Predictions of a model fitted to DFT for possibly hypothetical materials.

Compound	Space group	Theory	Hole effective mass [m_e]
SnAgNaCl₆	P3̄1c	ML-r²SCAN+rVV10	5.6
MoNaKO₂F₄	P4/nmm	ML-r²SCAN	6.5
Zn₅Mn₄Sc₆Gd₂O₂₁	P1̄	ML-r²SCAN+U	8.5
MnNa₂O₂	Immm	ML-r²SCAN	7.4
Rb3CuCl6	R-3m	ML-r²SCAN	5.4
CaAsF5	C2/c	ML-r²SCAN	5.3
Mg₅SiSnTe₂N₁₀	Pc	ML-r²SCAN+rVV10	2.19
Ti₂HfO₆	C2/m	ML-r²SCAN	1.89